compound, theory, remark, ideal work of separation (W_sep) [J/m²]
Fm-3m Al(100) on P-3m1 Ba3MgNb2O9(01-11), ML-r2SCAN+rVV10, this method failed a lab check, 1.35